Estimates only: a machine-learned model predicted what each named method would give, and no value below is a calculation or measurement. Some random noise has been added.

The E_bind (neutral pair from neutral constituents, energy cost of separating the pair) that ML-HSE assigns to S in an interstitial position complexed with a substitutional O impurity at the Se site in zinc selenide is 1.68 eV.
For the Zn adatom and Ti substituting for Mo side by side in 1L MoSe2, we find the ML-HSE pair binding strength (energy by which the neutral pair lies below its separate neutral constituents) to be 1.3 eV.
Method: ML-HSE; property: binding energy (positive if they attract) (between neutral defects); structure: a Pt$_\text{Ca}$-v$_\text{F}$ pair in fluorite CaF$_{2}$; value: about 0.8 eV.
System: a cobalt–arsenic defect pair (Coᵢ–As_O) in hexagonal lanthanum oxide (#164); functional: ML-HSE; E_bind for neutral pair from neutral constituents (isolated defects minus complex): 3.6 eV.
In the ML-HSE description of a vacancy of Mo next to P on S's site in 2H-MoS2 (P63/mmc), the binding energy (neutral pair from neutral constituents, positive = bound) is 1.1 eV.
Here the solute segregation energy (energy with the dopant at its preferred interface site less that with it in the semiconductor) for Zn on a host lattice site at an interface site in the NiGa/Si(100) stack (remark: an idealized interface) is given by ML-r²SCAN as -1.8 eV.
The ML-HSE binding energy Eb (positive if bound) for neutral pair from neutral constituents for the silicon–bismuth complex (Si_Zn–Bi_Zn) in wurtzite zinc oxide (P6₃mc) is 0.46 eV.
We consider the Cl_i defect sitting between the Nb5Si3 film and the Ge(111) surface (remark: an idealized interface), for which the ML-r²SCAN bulk-to-interface segregation energy is about -2.91 eV.
Note on a pair made of a substitutional cobalt impurity at the silicon site and interstitial vanadium in zinc-blende SiGe (F-43m, an ordered alloy): binding energy of the complex (neutral defects, positive if bound) with ML-HSE is 2.4 eV.
Going by ML-HSE, the binding energy (positive if they attract) (between neutral defects) for a Br–Ru defect pair (Br$_{\mathrm{Si}}$–Ru$_{\mathrm{i}}$) in zinc-blende SiGe (alloy with ordered site occupancy) should be 1.5 eV.
The ML-r²SCAN number for the interfacial segregation energy of the Ta/Si(110) heterointerface hosting a substitutional As atom (remark: an idealized interface) is -1.2 eV.
Going by ML-r²SCAN+rVV10, the relaxed separation energy per unit area for a film of Sc(0001) on B-terminated ZrB2(0001) with B impurities at 1.3e15 cm⁻² at the interface (remark: this method has passed no lab check, and failed one on pairs that react) should be 4.58 J m⁻².
In this work, the separation energy per unit area (after relaxation, impurity kept on the side that minimizes the energy) for the Au(111)/polar orthorhombic hafnia-structured ZrO2(110) stack with O at a dose of 1.2e15 cm^-2 between the layers (remark: not checked against measurements) at the ML-r²SCAN level is 0.5 J m⁻².
The relaxed adhesion energy (work per area to split the interface, minimized over which surface keeps the impurity) for the Ag(111)/Ca-terminated CaTiO3(010) stack with 2.6e14 atoms/cm² of C between the layers (remark: this method failed a lab check: a work of adhesion's change between two substrates), according to ML-r²SCAN+rVV10, is 0.8 J m⁻².
For the (Pt_Ge + Re_Ge) complex in α-germanium, ML-HSE gives the pair binding energy for neutral defects (isolated defects minus complex) as 0.23 eV.
